Formula	Space group	Case	Method	Ionization potential [eV]
ZnCd2TeSe2	#156	(11-20) face	ML-r2SCAN+rVV10	5.65